Estimates, from a fitted model

For each compound: ML-estimated Debye temperature θ_D [kelvin]; ML-estimated highest optical phonon frequency [cm^-1]
Ba0.92Co4Ge3.83Sb8.17: 305, 270
YSi2Pt: 363, 400
Sr2GdIrO6: 379, 720
PrHCl: 269, 880
Sr6Cr5GaSi6O27: 580, 960
AgDyIn (space group P-62m): 235, 170
Re3Ge6.95Ga0.05: 425, 280
La4Mn2In0.752Al0.188Ge4: 253, 270
Mg5Pt: 307, 310
DyFe1.6V0.4 (space group P6/mmm): 259, 290
Si13Rh: 558, 460
CsSbI4Cl8: 113, 380
Rh0.1675Ir0.5025Se2: 280, 280
Be13Tb: 903, 860
Yb2Al4Ge2Co: 335, 380
Al2Mo3O12: 410, 1000
Nd2Tl0.94Al0.06: 167, 150
Mg2GeSnAs4: 284, 320
CsI13: 92.2, 190
Sr9Ga3Re3H3N17: 337, 1500
YCu2Cr2Se2O4: 305, 590
Pr3SeO: 228, 320
AlB2W5: 420, 620
LuCdGe4: 259, 240
Pt0.76Pd0.24: 249, 200
Pb0.14Sn0.9Se0.1Te0.86: 187, 91
Tb2MnGa8: 316, 260
DyCrSb3: 222, 220
Cu0.75Pt0.25Si2: 434, 430
LaNi2Au2: 198, 220
Cu1.3C0.7: 383, 840
Y4Zr(SeO)4: 321, 550